Approximate values from a learned model for materials that may not exist:

ML-r2SCAN and r2SCAN+rVV10 run on Th2Mg4TeS10 in P1, #1 finished: high-frequency dielectric constant = 6.93
ML-r2SCAN+rVV10 run on NiAs(10-10) [P6_3/mmc] on a SiO2(10-10) [P3_221] substrate (remark: this method failed a lab check) finished: work of separation W_sep = 1.48 J/m²
ML-r²SCAN run on MgFeRu in Imma, #74, (110) surface plane finished: workfunction = 3.86 eV
ML-HSE run on barium tungstate in P4/mmm, #123 finished: high-frequency dielectric constant = 3.54